Estimated by a model fitted to DFT

Task: estimate the estimated HSE06 result for the complex formed by a N substitutional and Li at an interstitial site in Si-I (remark: shallow levels aren't counted).
Answer: charge-state transition level (0/+1) referenced to the VBM 0.01 eV

Task: estimate the ML-predicted HSE06 result for the complex formed by an Ag dopant on a C site and a N dopant on a Si site in 4H-SiC [P6$_3$mc] (remark: shallow levels aren't counted).
Answer: charge-state transition level (-1/0) referenced to the VBM 1.63 eV

Task: estimate the ML-predicted HSE06 result for the complex formed by a Zr dopant on a Ge site and N at an interstitial site in rutile GeO$_2$ [P4$_2$/mnm] (remark: shallow levels aren't counted).
Answer: charge-state transition level (+1/+2) referenced to the VBM 1.03 eV

Q: What does ML-predicted HSE06 give for the complex formed by a Mo dopant on a Hf site and the Hf vacancy in m-HfO$_2$ (remark: shallow levels aren't counted)?
A: The charge-state transition level (-5/-4) referenced to the VBM is 5.49 eV.

Task: estimate the ML-estimated HSE06 result for Ba on Ga's site next to Nb on Ga's site in wurtzite GaN [P63mc] (remark: shallow levels aren't counted).
Answer: charge-state transition level (0/+1) referenced to the VBM 2.64 eV

Task: estimate the ML-estimated HSE06 result for Mg on Hf's site next to interstitial Na in HfSiO4 [I41/amd] (remark: shallow levels aren't counted).
Answer: charge-state transition level (-3/-1) referenced to the VBM 7.17 eV

Task: estimate the ML-estimated HSE06 result for the complex formed by a Fe dopant on a Si site and a P dopant on a Si site in alpha-quartz SiO$_2$ [P3$_2$21] (remark: shallow levels aren't counted).
Answer: charge-state transition level (0/+1) referenced to the VBM 1.18 eV

Task: estimate the ML-HSE06 result for the complex formed by a Cl dopant on a N site and a P dopant on an Al site in 2H-AlN (remark: shallow levels aren't counted).
Answer: charge-state transition level (-2/0) referenced to the VBM 5.06 eV

Task: estimate the ML-estimated HSE06 result for a vacancy of C next to interstitial Li in C [Fd-3m] (remark: shallow levels aren't counted).
Answer: charge-state transition level (-1/0) referenced to the VBM 2.59 eV

Q: What does surrogate HSE06 give for the complex formed by a Ge dopant on a Zn site and a Re dopant on a Ga site in ZnGaInO$_4$ [P2/m] (modeled as an ordered alloy) (remark: shallow levels aren't counted)?
A: The charge-state transition level (+4/+5) referenced to the VBM is 1.28 eV.

Q: What does ML-predicted HSE06 give for B on In's site next to Te on O's site in bixbyite In2O3 [Ia-3] (remark: shallow levels aren't counted)?
A: The charge-state transition level (+2/+4) referenced to the VBM is 1 eV.

Task: estimate the ML-estimated HSE06 result for the complex formed by Na at an interstitial site and Ni at an interstitial site in sapphire (Al$_2$O$_3$) (remark: shallow levels aren't counted).
Answer: charge-state transition level (+1/+2) referenced to the VBM 3.89 eV